| Formula | Symmetry | System | Method | Remark | Result |
|---|---|---|---|---|---|
| LaY4Al2 | R-3m, rhombohedral | - | ML-r2SCAN meta-GGA | - | cohesive energy with spin-orbit coupling 4.2 eV/atom |
| RbK3Ag2N2 | P31, trigonal | - | ML-r2SCAN+rVV10 shifted to the HSE06 gap | - | onset of direct absorption at 1 per μm 1.8 eV |
| K2ZrHf2O7 | P-1, triclinic | temperature: 300 K | ML-r2SCAN meta-GGA | - | median lifetime (heat carriers) 10 ps |
| CuZn(110) coating on TaSi2(10−11) | - | - | ML-r2SCAN+rVV10 | - | spacing 1.5 Å |
| MgSe | P3221, trigonal | - | ML-r2SCAN+rVV10 | - | vibrational free energy (200 K) 11 meV/atom |
| AsF3 | R-3, rhombohedral | (0001) surface plane | ML-r2SCAN+rVV10 | - | tensile surface stress averaged over directions 0.0 N/m |
| Nb8Fe21Ge2Mo4Pd | Fmm2 | - | ML-DFT (PBEsol) | - | volume 13 Å³ per atom |
| Mg2NbN3 | C2/c, monoclinic | C_N center, under the most favorable growth conditions for the defect | ML-r2SCAN with HSE06 band edges | further charges may be stable | formation energy with Fermi level at valence band top (charge 0) 2.3 eV |
| VO(HCO2)2 | P4212, tetragonal | - | ML-r2SCAN+U shifted to the HSE06 gap | - | refractive index at 589 nm (along c) 1.8 |
| Ho4SbAlS2 | P2/m, monoclinic | - | ML-r2SCAN+rVV10 | - | least unscreened plasma energy over polarisations 2.7 eV |
| Mg4RhBi | C2/c, monoclinic | - | ML-r2SCAN meta-GGA | - | plasmonic quality −ε1/ε2 at 633 nm 0.0 |
| P5H6CoO4 | P2/c | - | ML-r2SCAN+rVV10 | - | hydrostatic bulk modulus 15 GPa |